These notes report only estimates from a machine-learned model of what the named methods would give, not calculations or measurements. Some random noise has been added.

For the neutral-interstitial binding energy for a single Sn4V defect in diamond-cubic germanium (Fd-3m, No. 227) after capturing silver at an interstitial site, the surrogate HSE06 hybrid DFT value is about 1.8 eV.
At the surrogate HSE06 hybrid DFT level, the interstitial trapping energy for the molybdenum interstitial bound to a vacancy whose nearest neighbours include two Se in diamond-cubic germanium (Fd-3m, cubic) (remark: all defects neutral) is about 2.15 eV.
If surrogate HSE06 hybrid DFT is used for a pair made of a Mg substitutional on Si and a Ge-site vacancy (Mg$_\text{Si}$–V$_\text{Ge}$) in zinc-blende SiGe (an ordered alloy), the resulting association energy (> 0 is attractive) for neutral pair from neutral constituents is 1.87 eV.
Question: For Li on Si's site next to interstitial Hf in zinc-blende SiGe (F-43m, an ordered alloy), what is the binding energy (positive if they attract) (between neutral defects) in surrogate HSE06 hybrid DFT? Answer: 2.88 eV.
The surrogate HSE06 hybrid DFT functional places the incremental binding energy (separate cluster and interstitial minus the combined complex, all neutral) for a single iron interstitial held at the dopant-decorated vacancy Bi2V in diamond-cubic germanium at 2.0 eV.
The predicted interstitial trapping energy for the Cl_i defect trapped by a single Zn4V defect in germanium (Ge) (remark: all defects neutral), using surrogate HSE06 hybrid DFT, is 5.2 eV.
At the surrogate HSE06 hybrid DFT level, the E_bind (> 0 is attractive) for neutral defects for the barium–cobalt complex (Ba_Si–Co_Ge) in zincblende SiGe (ordered alloy) is about 2.0 eV.
The surrogate HSE06 hybrid DFT result for the binding energy for neutral pair from neutral constituents (isolated defects minus complex) of Ni on Si's site next to S on Si's site in diamond cubic Si (Fd-3m) is 1.9 eV.
Our surrogate HSE06 hybrid DFT estimate of the interstitial trapping energy for the aluminum interstitial bound to the vacancy-dopant cluster As2V in diamond-cubic Ge (Fd-3m) (remark: all defects neutral) is 5.2 eV.
For the binding energy (positive if they attract) (between neutral defects) for a complex of lithium at the germanium position and aluminum at the silicon position in zinc-blende SiGe (an ordered alloy), the surrogate HSE06 hybrid DFT value is 1.1 eV.
The surrogate HSE06 hybrid DFT functional places the incremental binding energy (separate cluster and interstitial minus the combined complex, all neutral) for the defect in diamond-cubic germanium made by adding an extra tantalum atom between lattice sites to a dopant-vacancy complex of composition Mg3V at 2.5 eV.
Next is a strontium–sulfur defect pair (Sr<sub>Ge</sub>–S<sub>i</sub>) in zinc-blende GeSi (compositionally ordered alloy), where surrogate HSE06 hybrid DFT puts the binding energy (positive if they attract) (between neutral defects) at 2.1 eV.
The surrogate HSE06 hybrid DFT complex binding energy (positive if bound) for neutral pair from neutral constituents for Cd on Si's site next to Mn on Si's site in diamond cubic Si (Fd-3m) is 0.4 eV.
